Estimates, from a fitted model

# ML-estimated band gap E_g [electron-volts]; ML-estimated bulk modulus [GPa]
Mo0.1W0.9Se2 is 1.6 49.6
Cl1 O7 V5 is 0.78 144
Al1.94CdIn0.06Te4 is 2.3 33.0
P-1 Nb1.95Ta0.05Tl4Se11 is 1.2 21.9
Mg0.1Cd0.9S is 2.6 60
LaHS is 2.4 76
Fe4 O11 P1 V1 is 2.1 128
Al2 O5 Rb2 is 4.8 70
CsPb0.1Sn0.9I3 is 1.3 14.5
Cs3Sb1.95Bi0.05Br9 is 2.5 13.1
InB0.25Cr0.75O3 is 2.6 195
Ce3 Cl30 K9 Nd2 Rb6 is 3.5 17.3
Br2 O4 Rb2 Zr1 is 3.9 25.6
GaSiH9C4 is 5.1 10.7
K0.992Lu1.096Gd0.03S1.98Te0.02 is 3.8 50
Na2.88Li0.12BP2 is 2.3 23.5